MgRu has a room-temperature ML-estimated shear modulus G of 56 GPa. The ML-estimated shear modulus G of AlH5C6Br (P42/n) at room temperature is 5.4 GPa.